Throughout this document, values are a machine-learned model's estimates of what the named functional would produce, not calculations or measurements. Some random noise has been added.

We consider one Na atom in an interstitial position at the boundary between SiGe(110) and a film of Cr (remark: an idealized interface), for which the ML-estimated r2SCAN segregation energy is -0.7 eV.
Next is F at an interstitial site at the junction of Pd2Ge (Fe2P type) and Si(111) (remark: an idealized interface), where ML-estimated r2SCAN puts the segregation energy (energy change on moving the dopant from inside the semiconductor to its most stable interface site) at -0.20 eV.
Using ML-estimated r2SCAN, we find that the segregation energy for Co at an interstitial site at the Yb/Si(001) interface (remark: an idealized interface) is -1.4 eV.
If you need the bulk-to-interface transfer energy (dopant energy at the best interface site minus that in the semiconductor) for substitutional Sb in the interfacial region of Re/SiGe(110) (remark: an idealized interface), ML-estimated r2SCAN gives -0.9 eV.
The ML-estimated r2SCAN data give the interfacial segregation energy (energy at the preferred interface site, taking the semiconductor interior as zero) for an extra C atom between lattice sites in the interfacial region of Mo3Ge/Si(110) (remark: an idealized interface) as about -1.9 eV.
